In$_{0.0625}$Al$_{0.9375}$As$_{0.5}$P$_{0.5}$/In$_{0.3125}$Al$_{0.6875}$As heterostructure (substrate: GaP(110)) by ML-HSE06 + SOC (remark: this method failed a lab check) => hole barrier from the first layer into the second -0.61 eV
Zn$_{0.4375}$Mg$_{0.5625}$S$_{0.5625}$Se$_{0.4375}$/ZnSe heterostructure (substrate: GaAs(001)) by ML-HSE06 + SOC (remark: this method failed a lab check) => hole barrier from the first layer into the second -0.78 eV
GaAs$_{0.625}$Sb$_{0.375}$/Al$_{0.4375}$Ga$_{0.5625}$As$_{0.4375}$Sb$_{0.5625}$ heterostructure (substrate: InP(001)) by ML-HSE06 + SOC (remark: this method failed a lab check) => hole barrier from the first layer into the second 0.11 eV
In$_{0.5}$Al$_{0.1875}$Ga$_{0.3125}$As/In$_{0.5625}$Al$_{0.1875}$Ga$_{0.25}$As heterostructure (substrate: InP(001)) by ML-HSE06 + SOC (remark: this method failed a lab check) => hole barrier from the first layer into the second -0.01 eV
In$_{0.1875}$Al$_{0.125}$Ga$_{0.6875}$As$_{0.625}$P$_{0.375}$/Zn$_{0.5}$Mg$_{0.5}$Se$_{0.8125}$Te$_{0.1875}$ heterostructure (substrate: InP(001)) by ML-HSE06 + SOC (remark: this method failed a lab check) => hole barrier from the first layer into the second 0.91 eV
In$_{0.1875}$Ga$_{0.8125}$As$_{0.25}$Sb$_{0.75}$/Zn$_{0.375}$Mg$_{0.625}$Se$_{0.875}$Te$_{0.125}$ heterostructure (substrate: GaSb(001)) by ML-HSE06 + SOC (remark: this method failed a lab check) => hole barrier from the first layer into the second 1.56 eV
In0.625Ga0.375As0.0625P0.9375/Zn0.8125Cd0.1875S0.875Se0.125 on Au(110) by ML-HSE06 + SOC (remark: this method failed a lab check) => hole barrier from the first layer into the second 0.73 eV
ZnO/In$_{0.125}$Al$_{0.875}$N heterostructure (substrate: ZnO(0001)) by ML-HSE06 + SOC (remark: this method failed a lab check) => hole barrier from the first layer into the second 0.44 eV
In0.6875Al0.3125As/Al0.8125Ga0.1875Sb on GaSb(001) by ML-HSE06 + SOC (remark: this method failed a lab check) => hole barrier from the first layer into the second -0.33 eV
Al$_{0.5}$Ga$_{0.5}$As/In$_{0.125}$Al$_{0.875}$As heterostructure (substrate: InP(001)) by ML-HSE06 + SOC (remark: this method failed a lab check) => hole barrier from the first layer into the second 0.26 eV
In$_{0.375}$Al$_{0.0625}$Ga$_{0.5625}$As/ZnS$_{0.125}$Se$_{0.8125}$Te$_{0.0625}$ heterostructure (substrate: GaAs(001)) by ML-HSE06 + SOC (remark: this method failed a lab check) => hole barrier from the first layer into the second 0.92 eV
GaAs$_{0.125}$P$_{0.875}$/Al$_{0.375}$Ga$_{0.625}$P heterostructure (substrate: Al$_{0.4375}$Ga$_{0.5625}$P(001)) by ML-HSE06 + SOC (remark: this method failed a lab check) => hole barrier from the first layer into the second 0.32 eV